Estimated by a model fitted to DFT

| Compound | Space group | Case | Method | Remark | Result |
|---|---|---|---|---|---|
| α-Al2O3 | R-3c | Ca on Al's site next to Fe on Al's site | surrogate HSE06 hybrid DFT | shallow levels aren't counted | (-1/-2) CTL above the VBM 4.8 eV |
| β-gallia | #12 | pair made of Co at an interstitial site and Ni at an interstitial site | ML-estimated HSE06 hybrid DFT | shallow levels aren't counted | (+3/+2) CTL above the VBM 2.17 eV |
| α-stannous oxide | #129 | pair made of a Cl atom occupying an O lattice site and a P atom occupying a Sn lattice site | estimated HSE06 hybrid DFT | shallow levels aren't counted | (+2/0) CTL above the VBM 0.15 eV |
| argutite (germanium oxide) | - | pair made of a Te atom occupying an O lattice site and a Zn atom occupying a Ge lattice site | ML-HSE06 hybrid DFT | shallow levels aren't counted | (-1/-2) CTL above the VBM 2.5 eV |
| 2H-WS2 | P63/mmc | Re on W's site next to interstitial F | estimated HSE06 hybrid DFT | shallow levels aren't counted | (0/-1) CTL above the VBM 1.48 eV |
| HfO2 (hafnium dioxide) | #29 | pair made of a Ca atom occupying a Hf lattice site and a Mg atom occupying a Hf lattice site | estimated HSE06 hybrid DFT | shallow levels aren't counted | (0/-2) CTL above the VBM 1.33 eV |
| 2H-tungsten(IV) selenide | #194 | pair made of a Cu atom occupying a W lattice site and K at an interstitial site | ML-predicted HSE06 hybrid DFT | shallow levels aren't counted | (-1/-2) CTL above the VBM 0.9 eV |
| α-quartz silicon dioxide | - | pair made of a Sb atom occupying a Si lattice site and Na at an interstitial site | ML-estimated HSE06 hybrid DFT | shallow levels aren't counted | (+2/+1) CTL above the VBM 3.35 eV |
| C | Fd-3m | Ag on C's site next to interstitial H | ML-HSE06 hybrid DFT | shallow levels aren't counted | (+1/0) CTL above the VBM 0.85 eV |
| c-indium sesquioxide | - | pair made of a S atom occupying an O lattice site and H at an interstitial site | ML-estimated HSE06 hybrid DFT | shallow levels aren't counted | (+5/+3) CTL above the VBM 0.53 eV |
| InGaZnO4 (indium gallium zinc oxide) | #10 | pair made of a Si atom occupying an In lattice site and Cr at an interstitial site, ordered alloy | ML-HSE06 hybrid DFT | shallow levels aren't counted | (+3/+2) CTL above the VBM 1.67 eV |
| elemental silicon-I | - | pair made of Co at an interstitial site and Co at an interstitial site | ML-predicted HSE06 hybrid DFT | shallow levels aren't counted | (+2/+1) CTL above the VBM 0.64 eV |
| beta-trisilicon tetranitride | #176 | pair made of a B atom occupying a Si lattice site and a Sn atom occupying a Si lattice site | estimated HSE06 hybrid DFT | shallow levels aren't counted | (-1/-3) CTL above the VBM 4.69 eV |
| 4H-carborundum | - | pair made of a Cl atom occupying a C lattice site and a Sc atom occupying a Si lattice site | ML-predicted HSE06 hybrid DFT | shallow levels aren't counted | (-1/-2) CTL above the VBM 3.11 eV |
| ZB indium(III) phosphide | - | pair made of a Ba atom occupying an In lattice site and a Cu atom occupying an In lattice site | ML-predicted HSE06 hybrid DFT | shallow levels aren't counted | (0/-1) CTL above the VBM 0.33 eV |
| wurtzite gallium(III) nitride | - | pair made of a Na atom occupying a Ga lattice site and a vacant Ga site | surrogate HSE06 hybrid DFT | shallow levels aren't counted | (-2/-4) CTL above the VBM 2.53 eV |
| wurtzite zinc(II) oxide | - | pair made of an Ag atom occupying a Zn lattice site and a Ta atom occupying a Zn lattice site | ML-estimated HSE06 hybrid DFT | shallow levels aren't counted | (+2/+1) CTL above the VBM 2.15 eV |
| cubic cerium(IV) oxide | - | pair made of H at an interstitial site and H at an interstitial site | estimated HSE06 hybrid DFT | shallow levels aren't counted | (+2/0) CTL above the VBM 3.23 eV |
| zinc blende ZnS | - | pair made of a Na atom occupying a Zn lattice site and a Sr atom occupying a Zn lattice site | estimated HSE06 hybrid DFT | shallow levels aren't counted | (0/-1) CTL above the VBM 0.19 eV |
| 2H-molybdenum(IV) sulfide | #194 | pair made of a Nb atom occupying a Mo lattice site and a Si atom occupying a Mo lattice site | ML-HSE06 hybrid DFT | shallow levels aren't counted | (-1/-2) CTL above the VBM 0.74 eV |
| wurtzite AlN | P63mc | Sn on Al's site next to interstitial H | ML-predicted HSE06 hybrid DFT | shallow levels aren't counted | (0/-2) CTL above the VBM 5.11 eV |
| zinc blende ZnTe | - | pair made of a Si atom occupying a Te lattice site and a Sn atom occupying a Zn lattice site | ML-HSE06 hybrid DFT | shallow levels aren't counted | (+2/0) CTL above the VBM 0.05 eV |
| HfZrO4 (hafnium zirconate) | #7 | pair made of a Re atom occupying a Hf lattice site and a Sr atom occupying a Hf lattice site, ordered alloy | ML-estimated HSE06 hybrid DFT | shallow levels aren't counted | (0/-1) CTL above the VBM 3.03 eV |
| wurtzite BeO | P63mc | Re on Be's site next to interstitial Co | surrogate HSE06 hybrid DFT | shallow levels aren't counted | (+1/0) CTL above the VBM 6.11 eV |